Machine-learning estimates, not calculations

Compound & Theory & Remark & Work of separation [J/m²] \\
\hline
TbZn(100) [Pm-3m] deposited on Ti3AlC(111) [Pm-3m] & ML-predicted r²SCAN+rVV10 & - & 3.32 \\
TiN(001) on SrMoO4(001) (scheelite structure) & ML-predicted r²SCAN+rVV10 & this method failed a lab check: a work of adhesion's change between two substrates & 0.85 \\
P-62m TaN(10-11) on Fm-3m SrTe(100) & ML-predicted r²SCAN+rVV10 & this method failed a lab check: work of separation & 1.13 \\
Zr(10-11) [P63/mmc] deposited on WSe2(0001) [P63/mmc] & ML-predicted r²SCAN+rVV10 & this method failed a lab check: work of separation & 1.81 \\